Machine-learning estimates for known or invented materials (not first-principles results):

crystal & symmetry & system & method & remark & result \\
\hline
Sr3CBr2 & C2/m & (131) surface & ML-DFT (r2SCAN) & - & surface energy 0.32 J/m2 \\
amorphous As₆₅Se₃₅ & - & - & ML-r2SCAN+rVV10 & a learned potential made the glass & formation energy 0.04 eV/atom \\